Surrogate-model predictions

Task: estimate the ML-r2SCAN+rVV10 result for Fm-3m La(111) on Fm-3m Au(110).
Answer: ideal work of separation (W_sep) 3.36 J/m^2

Task: estimate the ML-r2SCAN+rVV10 result for Fm-3m ScB12(100) on C2/m CoGe(001).
Answer: ideal work of separation (W_sep) 3.96 J/m^2

Task: estimate the ML-r2SCAN+rVV10 result for the tetragonal MoO2(001)/tetragonal Ta4N5(001) interface.
Answer: ideal work of separation (W_sep) 2.67 J/m^2

Task: estimate the ML-r2SCAN+rVV10 result for the hexagonal YSi2(10-11)/orthorhombic Ta3N5(001) interface (remark: this method failed a lab check: work of separation).
Answer: ideal work of separation (W_sep) 1.93 J/m^2

Task: estimate the ML-r2SCAN+rVV10 result for Pm-3m Ba3SnO(110) on Fd-3m NdPt2(110).
Answer: ideal work of separation (W_sep) 1.78 J/m^2

Q: What does ML-r2SCAN+rVV10 give for the cubic LaMg(110)/hexagonal Zr5Al3C(10-10) interface?
A: The ideal work of separation (W_sep) is 2.27 J/m^2.

Task: estimate the ML-r2SCAN+rVV10 result for the tetragonal HfH2(101)/orthorhombic BaSi2O5(100) interface (remark: this method failed a lab check: work of separation).
Answer: ideal work of separation (W_sep) 0.34 J/m^2

Q: What does ML-r2SCAN+rVV10 give for Pd(001) on B-ended YB2(0001) (aluminium diboride structure) (remark: this method has passed no lab check, and failed one on pairs that react)?
A: The separation work is 5.12 J/m^2.

Q: What does ML-r2SCAN+rVV10 give for the hexagonal NbAu2(11-20)/cubic SrCl2(110) interface (remark: this method failed a lab check: work of separation)?
A: The ideal work of separation (W_sep) is 0.9 J/m^2.

Q: What does ML-r2SCAN+rVV10 give for the cubic ZnAl2O4(100)/cubic Si(100) interface?
A: The ideal work of separation (W_sep) is 2.63 J/m^2.

Q: What does ML-r2SCAN+rVV10 give for the Rh(001)–rock salt-structured LiF(001) interface (remark: this method failed a lab check: a work of adhesion's change between two substrates)?
A: The separation work is 0.48 J/m^2.

Task: estimate the ML-r2SCAN+rVV10 result for Pnma SrCaSi(001) on P63mc AlN(10-10).
Answer: ideal work of separation (W_sep) 1.43 J/m^2